Estimated by a model fitted to DFT

* film of rhombohedral lanthanum aluminate (11-20) on α-CaF2 (110): estimated r2SCAN+rVV10 work of separation 1.15 J/m²
* film of orthorhombic zirconium pentatelluride (010) on tetragonal barium tritelluride (100): estimated r2SCAN+rVV10 (remark: this method failed a lab check: work of separation) work of separation 0.23 J/m²
* film of cubic calcium telluride (100) on orthorhombic LiC (011): estimated r2SCAN+rVV10 work of separation 0.48 J/m²
* film of cubic barium fluoride (111) on trigonal SrMg2As2 (0001): estimated r2SCAN+rVV10 work of separation 1.24 J/m²
* Al3Sc (111) bonded to lithium niobate-structured lithium niobate (11−20): estimated r2SCAN+rVV10 (remark: this method failed a lab check: a work of adhesion's change between two substrates) work of separation 1.53 J/m²
* film of orthorhombic copper germanium telluride (121) on hexagonal close-packed osmium (0001): estimated r2SCAN+rVV10 work of separation 2.5 J/m²
* film of C49 hafnium digermanide (010) on cubic Cu3VS4 (110): estimated r2SCAN+rVV10 (remark: this method failed a lab check: work of separation) work of separation 1.23 J/m²
* film of cubic YIr2 (100) on rhombohedral perovskite LaCuO3 (11-20): estimated r2SCAN+rVV10 work of separation 3.75 J/m²
* film of face-centered cubic platinum (111) on cubic germanium telluride (110): estimated r2SCAN+rVV10 (remark: this method failed a lab check: work of separation) work of separation 2.25 J/m²
* P41212 TeO2(110) on Ama2 Sr2GeSe4(100): estimated r2SCAN+rVV10 work of separation 1.06 J/m²
* film of W5Si3-type pentavanadium trisilicide (101) on tetragonal iron platinum (001): estimated r2SCAN+rVV10 work of separation 4.84 J/m²
* Pm-3m ScPt(110) on P42/mnm NiF2(100): estimated r2SCAN+rVV10 (remark: this method failed a lab check: work of separation) work of separation 1.13 J/m²
* film of tetragonal Hf5Te4 (110) on antifluorite diiridium phosphide (100): estimated r2SCAN+rVV10 work of separation 2.91 J/m²
* lead (111) bonded to rock salt-structured scandium nitride (001): estimated r2SCAN+rVV10 (remark: this method failed its lab check) work of separation 0.62 J/m²
* film of tetragonal copper dialuminide (101) on 3C-Ag (110): estimated r2SCAN+rVV10 work of separation 2.04 J/m²
* film of trigonal silicon ditelluride (0001) on tetragonal dimolybdenum nitride (101): estimated r2SCAN+rVV10 work of separation 2.87 J/m²
* film of hexagonal niobium nitride (10-11) on orthorhombic Cu3Sn (021): estimated r2SCAN+rVV10 work of separation 3.01 J/m²
* film of cubic lanthanum monotelluride (100) on trigonal hafnium disulfide (0001): estimated r2SCAN+rVV10 (remark: this method failed a lab check: work of separation) work of separation 1.16 J/m²
* film of rhombohedral barium hexafluorosilicate (11-20) on rhombohedral RbTbSe2 (10-14): estimated r2SCAN+rVV10 work of separation 0.37 J/m²
* film of orthorhombic vanadium monoboride (010) on rock-salt nickel oxide (100): estimated r2SCAN+rVV10 (remark: this method failed a lab check: work of separation) work of separation 3.58 J/m²
* lanthanum (001) bonded to Ti-terminated 211 MAX-structured Ti2AlN (0001): estimated r2SCAN+rVV10 (remark: this method has passed no lab check, and failed one on pairs that react) work of separation 2.66 J/m²
* film of orthorhombic copper germanium telluride (121) on hexagonal SrAg5 (0001): estimated r2SCAN+rVV10 work of separation 1.41 J/m²
* film of tetragonal CuAu (110) on cubic perovskite potassium tantalate (100): estimated r2SCAN+rVV10 (remark: this method failed a lab check: work of separation) work of separation 0.53 J/m²
* cadmium (0001) bonded to tugarinovite-structured molybdenum dioxide (100): estimated r2SCAN+rVV10 (remark: this method has passed no lab check, and failed one on pairs that react) work of separation 0.74 J/m²